Estimated by a model fitted to DFT

{"formula": "polar orthorhombic HfO2", "case": "Mg_Hf substitution next to a Sn_Hf substitution", "xc": "ML-predicted HSE06", "binding energy (Fermi level at mid-gap) [eV]": 0.12}
{"formula": "rhombohedral LaAlO3", "case": "vacancy on the O site beside substitutional B on the La sublattice", "xc": "ML-estimated HSE06", "equilibrium binding energy at the conduction band's bottom [eV]": 0.66}
{"formula": "4H-SiC", "case": "Zn replacing a C atom beside F on the C site", "xc": "ML-estimated HSE06", "remark": "shallow levels aren't counted", "thermodynamic charge transition level (+2/+1) from the valence band [eV]": 0.45}
{"formula": "β-Ga2O3", "sg": "C2/m", "case": "complex of a K atom occupying a Ga site and a Si atom occupying an O site", "xc": "estimated HSE06", "binding energy (positive if they attract) (K_Ga(-2) + Si_O(+1) → K_Ga–Si_O(-1)) [eV]": 1.97}
{"formula": "HfZrO4", "sg": "Pc", "case": "Cu migration by the interstitial mechanism, ordered ferroelectric, charge 0", "xc": "ML-estimated r2SCAN", "rate-limiting migration barrier [eV]": 1.21}
{"formula": "Y3Al5O12", "sg": "Ia-3d", "case": "Se migration by the vacancy mechanism, garnet, on O's site, paired with a vacancy of O, charge +2", "xc": "ML-predicted r2SCAN", "migration energy [eV]": 2.08}
{"formula": "diamond cubic Si", "case": "O_i defect paired with an interstitial Fe atom at nearest-neighbour distance", "xc": "surrogate HSE06", "energy gain upon Fe_i(+1) + O_i(0) → Fe_i–O_i(+1) [eV]": 0.44}
{"formula": "fluorite-type CoSi2", "case": "Au_Si–V_Si complex", "xc": "ML-estimated r2SCAN", "migration barrier [eV]": 1.71}
{"formula": "α-Al2O3", "case": "Ga occupying one Al site immediately neighbouring substitutional Fe on the Al site", "xc": "estimated HSE06", "charge-neutral pair binding energy [eV]": 0}
{"formula": "anatase TiO2", "case": "Li_Ti-N_O complex", "xc": "surrogate HSE06", "charge-neutral pair binding energy [eV]": 3.87}
{"formula": "monoclinic ZrO2", "sg": "P21/c", "case": "Ta at a site normally held by Zr with substitutional W on the Zr site as its nearest neighbour", "xc": "estimated HSE06", "remark": "shallow levels aren't counted", "+3/+2 level, VBM-referenced [eV]": 2.82}
{"formula": "bixbyite Sc2O3", "case": "complex of N at an O site and a Co interstitial", "xc": "estimated HSE06", "remark": "shallow levels aren't counted", "transition level above valence band (+7/+6) [eV]": 0.26}